Rough figures, taken from calculations and perturbed at random.

Question: For interstitial lithium at the interface of GaAs grown on (110)-oriented germanium (1.46×10¹⁴ atoms/cm²), what is the segregation energy from bulk GaAs in approximate r²SCAN? Answer: about -0.18 eV.
The approximate HSE06 result for the ΔE_seg (bulk Si → interface) of Ga_Ge or Ga_Si at the Si0.5Ge0.5/Si(111) interface (1.95×10¹⁴ atoms/cm²) (remark: the alloy is an ordered stand-in) is -0.3 eV.
According to approximate HSE06, the segregation energy from bulk Si0.5Ge0.5 for Pb_Ge or Pb_Si at the Si0.5Ge0.5/Si(111) interface (1.95×10¹⁴ atoms/cm²) (remark: the alloy is an ordered stand-in) equals about -0.1 eV.
The short answer is that the approximate HSE06 segregation energy from bulk Si0.5Ge0.5 for Mg_Ge or Mg_Si at the Si0.5Ge0.5/Si(001) interface (1.69×10¹⁴ atoms/cm²) (remark: the alloy is an ordered stand-in) is 0.1 eV.
Property: ΔE_seg (bulk Si → interface); system: In_Ge or In_Si at the Si0.5Ge0.5/Si(111) interface (1.95×10¹⁴ atoms/cm²) (remark: the alloy is an ordered stand-in); approximate HSE06 value: about -0.31 eV.
For the segregation energy from bulk Si0.5Ge0.5 of interstitial hydrogen at the interface of Si0.5Ge0.5 grown on (001)-oriented germanium (0.78×10¹⁴ atoms/cm²) (remark: the alloy is an ordered stand-in), approximate r²SCAN yields about 0.02 eV.
For the segregation energy from bulk AlAs for Sn substituting for Al or Ga at the AlAs/GaAs(001) interface (1.56×10¹⁴ atoms/cm²), the approximate r²SCAN value is about 0.0 eV.
The approximate r²SCAN value of the segregation energy from bulk In0.25Ga0.75As for Be in place of Ga or In at the interface of In0.25Ga0.75As on GaAs(001) (1.56×10¹⁴ per cm²) is about -0.01 eV.
For Se_Ge or Se_Si at the Si0.5Ge0.5/Si(111) interface (0.65×10¹⁴ atoms/cm²) (remark: the alloy is an ordered stand-in), the ΔE_seg (bulk Si → interface) at the approximate r²SCAN level of theory is 0.06 eV.
Note that the approximate HSE06 ΔE_seg (bulk Si → interface) for C in place of Ge or Si at the interface of Si0.75Ge0.25 on Si(001) (1.69×10¹⁴ per cm²) (remark: the alloy is an ordered stand-in) is -0.06 eV.
Here the segregation energy from bulk GaAs for Sc substituting for Al or Ga at the AlAs/GaAs(001) interface (0.78×10¹⁴ atoms/cm²) is given by approximate r²SCAN as -0.17 eV.
For interstitial F at the In0.5Ga0.5P/GaAs(001) interface (1.56×10¹⁴ atoms/cm²), we find the approximate HSE06 segregation energy from bulk GaAs to be about -0.30 eV.
With approximate r²SCAN, the segregation energy from bulk Si0.75Ge0.25 for In in place of Ge or Si at the interface of Si0.75Ge0.25 on Si(110) (1.19×10¹⁴ per cm²) (remark: the alloy is an ordered stand-in) is about 0.12 eV.
The segregation energy from bulk In0.5Ga0.5As that approximate r²SCAN assigns to silicon incorporated on aluminum, gallium or indium sites at the interface between In0.5Al0.5As and the In0.5Ga0.5As(001) substrate (0.72×10¹⁴ atoms/cm²) is about 0.03 eV.
At the approximate r²SCAN level, the segregation energy from bulk Si0.5Ge0.5 for Si0.5Ge0.5 on Ge(001) with a substitutional Mg impurity (Ge or Si site) at the interface (0.78×10¹⁴ atoms/cm²) (remark: the alloy is an ordered stand-in) is -0.39 eV.
